1. crystalline CrNb on amorphous ZrO2: ML-r²SCAN (remark: a learned potential made the glass) work of separation W_sep without relaxation 3.44 J m⁻²
2. cubic BeS(100)/orthorhombic ZnSiN2(100) heterointerface: ML-r²SCAN+rVV10 with HSE06 band edges hole barrier from BeS into ZnSiN2 0.25 eV
3. BiSb3Te6 (R-3m), interstitial H: an ML model of the study of a defect (r²SCAN+rVV10, against HSE06's band edges) (remark: further charges may be stable) defect formation energy at mid-gap under the most favorable growth conditions 1.69 eV
4. BaSrTe2Ir2O12 (P2_12_12_1): ML-r²SCAN static dielectric constant κ 13.1
5. SrMoO4 (strontium molybdate) (I4_1/a), (001) slab: ML-r²SCAN surface energy σ 0.53 J m⁻²
6. K2InPuO6 (Fm-3m), (111) slab, from the bulk band edges: ML-r²SCAN ionization potential 5.27 eV
7. GaAsP (12.5% P)/SiGe (90.625% Ge) heterojunction, coherently strained to (110)-oriented Ge: ML-HSE06 with spin–orbit coupling (remark: this method failed a lab check) electron barrier from GaAs0.875P0.125 into Si0.09375Ge0.90625 -0.07 eV
8. HfZrC2 (R-3m), (01-18) slab: ML-RPBE O adsorption energy (RPBE) -0.03 eV
9. RbAcMo2O8 (C2): ML-r²SCAN ΔHf -2.65 eV/atom
10. GaAlI4 (P212121): ML-r²SCAN bulk elastic modulus 8.0 GPa
11. K2SrAu4 (R-3m): ML-r²SCAN ΔHf -0.42 eV/atom
12. monoclinic CuAl(001)/cubic BAs(110) Schottky contact: ML-r²SCAN+rVV10 with HSE06 band edges (remark: this method failed a lab check) Schottky barrier to the conduction band 1.42 eV
13. Os3Hf on Al2O3: ML-r²SCAN (remark: a learned potential made the glass; this method failed a lab check) Φm,eff 4.13 eV
14. inverse spinel zinc orthostannate (P4_122), Cl-on-O substitution (Cl_O): ML-HSE (remark: further charges may be stable) (+/0) donor level above the valence band 3.27 eV
15. OsNBr homobilayer (parent space group 59): ML-r²SCAN+rVV10 (remark: this method failed a lab check) interlayer separation energy 0.300 J m⁻²
16. PrAg2Ge2 (I4/mmm), (103) surface: ML-r²SCAN surface energy σ 0.90 J m⁻²
17. Sr0.5Pb0.5Hf0.5Sn0.5O3/SrSnO3 heterojunction, coherently strained to (001)-oriented K0.5Ag0.5TaO3: an ML model of a dielectric-dependent hybrid with spin–orbit coupling (remark: this method failed a lab check) electron barrier from Sr0.5Pb0.5Hf0.5Sn0.5O3 into SrSnO3 -0.99 eV
18. Ba2CePaP4 (P2/m): ML-r²SCAN+rVV10 plasma energy 1.16 eV
19. GaP(110) contacted by Mo2B: ML-r²SCAN with HSE06 band edges (remark: this method failed a lab check) Schottky barrier to the conduction band 1.08 eV
20. Ca5Zr5Ga6 (Amm2), (100) slab: ML-r²SCAN surface energy σ 0.92 J m⁻²
21. monolayer PtS2 on Mo(110): ML-r²SCAN+rVV10 with HSE06 band edges (remark: this method failed a lab check) Schottky barrier to the conduction band 1.30 eV
22. Tl2MnSiSe4 (I-42m): ML-r²SCAN, averaged at 300 K, over all directions average hole effective mass 0.75 m_0
23. Hf(SO4)2·4H2O (Fddd): ML-HSE estimated energy band gap 6.77 eV
24. MgPd6Tl (I4mm): ML-r²SCAN estimated energy band gap 0.00 eV